Estimates for ideal, clean interfaces

ML-r²SCAN+rVV10 run on PtSb(101̄0) on top of HoRh(110) finished: W_sep = 2.14 J/m²
ML-r²SCAN+rVV10 run on MoSi₂(101) on top of PtGe₂(010) finished: W_sep = 2.51 J/m²
ML-r²SCAN+rVV10 run on MgAu(110) on top of V₃Ge(110) finished: W_sep = 3.03 J/m²
ML-r²SCAN+rVV10 run on Ni₅Ge₃(100) on top of Mg₂Sn(110) (remark: this method failed a lab check: work of separation) finished: W_sep = 2.18 J/m²